amorphous Ga46Hf35Si19 oxide | ML-r2SCAN with HSE06's shift (remark: a learned potential made the glass; this method failed a lab check) | estimated Tauc gap: 4.95 eV
NaH2BO3 (space group Pmmn) | ML-DFT (r2SCAN) | formation energy: -1.82 eV/atom
NdSbSiO₆ (space group P312, No. 149), Sb hopping between interstitial positions, ion charge: 2, path: the easiest | ML-HSE06 on a learned potential's paths | migration barrier: 1.34 eV
AsP2 (space group P43212), (001) surface | ML-DFT (r2SCAN) | adsorption energy of NH3 by r2SCAN: -0.56 eV
crystalline HfTiC2 on amorphous SiO2 | ML-DFT (r2SCAN) (remark: a learned potential made the glass; this method failed a lab check) | effective work function: 4.47 eV
amorphous Si₂₉.₈Li₇O₆₃.₂ | ML-r2SCAN+rVV10 (remark: a learned potential made the glass) | Young's modulus: 66 GPa
(310)-oriented Cu₂Au₂Bi surface (space group P4/mbm, No. 127) | ML-RPBE | adsorption energy of O by RPBE: 1.21 eV
Mg₅ZrV₄Cu₂O₁₉ (space group P1̄, No. 2) | ML-hybrid DFT (HSE06) | electronic permittivity: 3.69
Cd(0001)/single-layer PbI₂ contact | ML-r2SCAN+rVV10 with HSE06 band edges (remark: this method failed a lab check) | electron barrier: -0.31 eV
Y2Ti4Si6B (space group I4/mmm), (105) surface | ML-DFT (r2SCAN) | work function: 3.90 eV
RhO₂ on SiGe(110) | ML-r2SCAN with HSE06 band edges (remark: this method failed a lab check) | electron barrier: 0.71 eV
amorphous Si–Ge–O–N (28.4 at.% Si, 9.5 at.% Ge, 34.8 at.% O and 27.3 at.% N) | ML-r2SCAN+rVV10 (remark: a learned potential made the glass) | formation energy: -1.77 eV/atom
(110)-oriented P₂Nb₂O₇ surface (space group Cmc2₁, No. 36) | ML-r2SCAN+rVV10 | surface energy: 0.74 J/m2
Zn2CoTa2O8 (space group Cmce) | ML-r2SCAN+U (remark: without LO-TO splitting) | highest zone-center phonon frequency: 861 cm-1
Ca₃GeO (space group Pm3̄m, No. 221), Caᵢ center, defect formation energy minimized over growth conditions | ML-r2SCAN with HSE06 band edges (remark: further charges may be stable) | formation energy with Fermi level in mid gap: 5.25 eV
CoPt on Si(001), with Sr segregated at the interface | ML-DFT (r2SCAN) | interface energy: -1.11 J/m²
F-43m GaN(110) on F-43m GaSb(110) | ML-r2SCAN+rVV10 with HSE06 band edges | valence offset (film less substrate): -2.03 eV
Cu₂CdSiTe₂S₂ (space group Fmm2, No. 42), Tb_{Cd} center | ML-r2SCAN with HSE06 band edges (remark: further charges may be stable; 4f levels left out) | transition level above valence band (+1/0): 1.13 eV
C₁₄H₁₀N₂O₆V (space group P1̄, No. 2) | ML-hybrid DFT (HSE06) | estimated band gap: 3.10 eV
amorphous Si60Te40 oxide | ML-DFT (r2SCAN) (remark: a learned potential made the glass) | static dielectric constant: 8.4
Y₆BiSb₃Te₂ (space group C2/m, No. 12), Sb/Bi site exchange, charge: 0 | ML-r2SCAN+rVV10 | energy to exchange two nearby atoms: -0.02 eV
LiCl·H₂O (space group Cmcm, No. 63), B_{O} center, defect formation energy minimized over growth conditions | ML-r2SCAN with HSE06 band edges (remark: further charges may be stable) | formation energy with Fermi level in mid gap: 4.81 eV
MnV2O6 (space group P-31m) | ML-r2SCAN+rVV10 and HSE06 | static dielectric constant: 43.7
cubic Sc₃InN(110)/trigonal Li₂CeN₂(0001) contact | ML-r2SCAN+rVV10 with HSE06 band edges (remark: this method failed a lab check) | electron barrier: 0.66 eV